Machine-learning estimates, not calculations

| Formula | Space group | Case | Theory | Remark | Result |
|---|---|---|---|---|---|
| hexagonal La2O3 | P-3m1 | S substituting for O next to substitutional Ti on the La sublattice | surrogate HSE06 | shallow levels aren't counted | transition level above valence band (+3/+1) 1.98 eV |
| alpha-Al2O3 | R-3c | complex of N on the O sublattice and Si substituting for O at nearest-neighbour separation | estimated HSE06 | shallow levels aren't counted | 0/-1 thermodynamic level (from VBM) 4.07 eV |
| crystalline InGaZnO4, with Ga and Zn ordered in rows | - | nearest-neighbour configuration of Si occupying one O site and an interstitial F atom | ML-predicted HSE06 | shallow levels aren't counted | location of ε(+5/+3) above the valence band edge 1.19 eV |
| litharge-type SnO | - | nearest-neighbor pair of a Cl_O substitution and beryllium replacing a tin atom | surrogate HSE06 | shallow levels aren't counted | 0/-1 charge-state transition energy above the VBM 0.28 eV |
| HfSiO4 | I41/amd | complex of interstitial Ni and the Cu_Si substitutional defect at nearest-neighbour separation | estimated HSE06 | shallow levels aren't counted | energy of the +1/0 transition above the valence band top 1.86 eV |
| hexagonal GaN | - | nearest-neighbor pair of a Li_i interstitial and a V_Ga vacancy | surrogate HSE06 | shallow levels aren't counted | -1/-2 thermodynamic level (from VBM) 1.47 eV |
| baddeleyite (ZrO2) | - | single O vacancy directly beside F at an interstitial site | ML-predicted HSE06 | shallow levels aren't counted | +1/0 thermodynamic level (from VBM) 4.18 eV |
| SiGe, ordered as zinc blende (the real alloy is random) | - | Be_Ge substitutional defect directly beside one Cu atom in place of a host Ge atom | ML-estimated HSE06 | shallow levels aren't counted | location of ε(-1/-2) above the valence band edge 0.3 eV |
| Hf0.5Zr0.5O2 in hafnia's polar orthorhombic form, with Hf and Zr in alternate (001) planes | - | complex of K at a site normally held by Zr and a single Re atom replacing Zr at nearest-neighbour separation | ML-HSE06 | shallow levels aren't counted | (-1/-2) level measured from the valence band maximum 3.35 eV |
| monoclinic HfO2 | - | 1NN complex of Mn at an interstitial site with Sr occupying one Hf site | estimated HSE06 | shallow levels aren't counted | ε(-2/-3) referenced to the valence band edge 4.92 eV |
| wurtzite AlN | - | Na interstitial beside Sn in place of one Al atom | ML-predicted HSE06 | shallow levels aren't counted | energy of the 0/-1 transition above the valence band top 5.42 eV |
| rhombohedral LaAlO3 | - | complex of a single B atom replacing La and one Cr atom in an interstitial position at nearest-neighbour separation | ML-predicted HSE06 | shallow levels aren't counted | transition level above valence band (+3/+2) 1.71 eV |
| zinc-blende ZnSe | F-43m | Te on Se's site next to W on Zn's site | ML-estimated HSE06 | shallow levels aren't counted | position of the 0/-1 level above the VBM 2.3 eV |
| β-Ga2O3 | - | Ge substituting for Ga paired with the Mn_Ga substitutional defect at nearest-neighbour distance | ML-estimated HSE06 | shallow levels aren't counted | location of ε(+3/+2) above the valence band edge 0.23 eV |
| zinc-blende BN | - | Ba in place of one B atom next to interstitial N | surrogate HSE06 | shallow levels aren't counted | +2/+1 level relative to the VBM 0.79 eV |
| wurtzite ZnO | P63mc | Cr_i interstitial next to a K atom at an interstitial site | estimated HSE06 | shallow levels aren't counted | +2/+1 level, VBM-referenced 1.86 eV |